Crystal, Theory, Remark, n-type SBH [eV]
PtAl2 on CdS(0001), ML-r2SCAN with HSE06 band edges, this method failed a lab check, -0.05
InGaP2(001) with a Hf4CuSi4 overlayer, ML-r2SCAN with HSE06 band edges, this method failed a lab check, 0.76